Estimates for ideal, clean interfaces

| Compound | Functional | Work of separation [J/m²] |
|---|---|---|
| film of Sr3P4(100) on Sr3Sn2O7(100) | ML-predicted r2SCAN+rVV10 | 0.64 |